* Y2HgS4 (space group I-4m2, tetragonal): ML-r2SCAN+rVV10 electron effective mass 0.246 m_0